| Formula | Symmetry | System | Theory | Remark | Result |
|---|---|---|---|---|---|
| amorphous Ag20Te75Se5 | - | - | ML-r²SCAN+rVV10 | a learned potential made the glass | E_form 0.07 eV atom⁻¹ |
| hexagonal As₁₅Ca | P6₃/mmc | - | ML-r²SCAN+rVV10 | - | plasma frequency 2.16 eV |
| amorphous titanium-tellurium-selenium (40 at.% Ti, 22 at.% Te and 38 at.% Se) | - | - | ML-r²SCAN with HSE06's shift | a learned potential made the glass; this method failed a lab check | estimated Tauc bandgap Eg 1.61 eV |
| orthorhombic BeMgO₂ | Pca2₁ | Niᵢ defect | an ML model of the study of a defect (r²SCAN, against HSE06's band edges) | further charges may be stable | defect formation energy for a midgap Fermi level, minimized over the allowed atomic chemical potentials 4.12 eV |
| Sr₀.₅Ca₀.₅Hf₀.₇₅Sn₀.₂₅O₃/CaZrO₃ grown on CaTiO₃(001) | - | - | an ML model of a dielectric-dependent hybrid with spin–orbit coupling | this method failed a lab check | VBO (Sr₀.₅Ca₀.₅Hf₀.₇₅Sn₀.₂₅O₃ relative to CaZrO₃) -0.15 eV |
| amorphous SiO2/HfO2 with an oxide layer of 50% Ce and 50% Sr | - | - | ML-DFT (r2SCAN) | a learned potential made the glass; this method failed a lab check; the HfO2 is largely crystalline | shift in threshold voltage -0.732 V |
| tetragonal In₂O₇SrTa₂ | I4/mmm | - | ML-r²SCAN+rVV10 | - | estimated band gap 0.20 eV |
| P6₃/mmc MoS₂(0001)/Pnma Sb₂S₃(100) | - | - | ML-r²SCAN+rVV10 with HSE06 band edges | - | VBO (MoS₂ relative to Sb₂S₃) 0.04 eV |
| orthorhombic Hg₃Pt₂Th | Cmmm | (110) surface | ML-DFT (r2SCAN) | - | E_surf 0.71 J/m2 |
| orthorhombic AsAuPdTe | Pca2₁ | - | ML-r²SCAN+rVV10 | - | estimated band gap 0.00 eV |
| hexagonal barium platinate (BaPtO₃) | P6₃mc | - | ML-DFT (r2SCAN) | - | static dielectric constant κ 13.2 |
| Ca3In2As4 | C2/c | In on Ca's site | ML-hybrid DFT (HSE06) | further charges may be stable | ε(0/−1) − Ev 0.58 eV |
| rhombohedral BeO₁₂W₆ | R3̄ | (112̄0) surface | ML-DFT (r2SCAN) | - | ionization energy 5.43 eV |
| orthorhombic As₄K₆NbTl | Imm2 | - | ML-r²SCAN+rVV10 | - | electron effective mass 2.01 m_e |
| rhombohedral Fe₈Zn | R3̄ | (101̄0) surface | ML-DFT (r2SCAN) | - | electron work function 4.19 eV |
| monoclinic Ba₄GeP₄ | C2/c | - | ML-TASK | - | estimated band gap 1.41 eV |
| triclinic MgN₁₁Na₃Si₇ | P1̄ | - | ML-HSE06 with spin-orbit coupling where it matters, averaged at 300 K, over all directions | - | average effective mass of holes with the HSE06 hybrid functional 2.51 m_e |
| NbPd3 on O-terminated diamond(001) | - | - | ML-r²SCAN with HSE06 band edges | this method failed a lab check | n-SBH 3.05 eV |
| Rb3Re3RuBr16 | Fm-3m | (110) surface, from the bulk band edges | ML-r²SCAN+rVV10 | - | ionization energy 5.77 eV |
| monolayer SnO on Ga(010) | - | - | ML-r²SCAN+rVV10 | - | ideal work of separation (unrelaxed) 0.96 J/m2 |
| rhombohedral As₂BaO₈Si | R3̄m | - | ML-hybrid DFT (HSE06) | - | estimated band gap 5.53 eV |
| orthorhombic GaRh₃Ti₂ | Pmm2 | - | ML-DFT (r2SCAN) | - | plasma frequency 3.31 eV |
| In0.5Ga0.5As0.9375P0.0625/GaAs0.5P0.5 on GaAs(001) | - | - | ML-HSE06 with spin–orbit coupling | this method failed a lab check | CBO (GaAs₀.₅P₀.₅ relative to In₀.₅Ga₀.₅As₀.₉₃₇₅P₀.₀₆₂₅) 0.59 eV |
| monoclinic Al₅As₄P | Cm | - | ML-hybrid DFT (HSE06) | - | estimated band gap 2.15 eV |
| Pnma Sn2S3(101) on Pnma Rb2ZnCl4(001) | - | - | ML-r²SCAN+rVV10 with HSE06 band edges | - | VBO (Sn₂S₃ relative to Rb₂ZnCl₄) 2.60 eV |
| BaTiO3/Ca0.5Pb0.5Sn0.5Ti0.5O3 on LaGaO3(001) | - | - | an ML model of a dielectric-dependent hybrid with spin–orbit coupling | this method failed a lab check | VBO (BaTiO₃ relative to Ca₀.₅Pb₀.₅Sn₀.₅Ti₀.₅O₃) -0.95 eV |
| amorphous B-Si-P-O (cation ratio B:Si:P = 64:21:15) | - | - | ML-r²SCAN+rVV10 | a learned potential made the glass | E-modulus 37.4 GPa |
| cubic Hf₂PtTc | Fm3̄m | - | ML-DFT (r2SCAN) | - | estimated band gap 0.00 eV |
| tetragonal Mn₄NiOs₃Y₂ | P4̄m2 | - | ML-DFT (r2SCAN) | - | formation energy -0.17 eV atom⁻¹ |
| Zr4Mo2In3C3 | C2/c | - | ML-DFT (r2SCAN) | - | plasma frequency 2.46 eV |
| monoclinic Mg₂SeTe | Cm | F_Te defect | ML-DD-RSH-CAM | further charges may be stable | ε(+1/0) − Ev 2.88 eV |
| La2Sc6ZnNi2P6 | C2 | - | ML-DFT (r2SCAN) | - | plasma frequency 1.69 eV |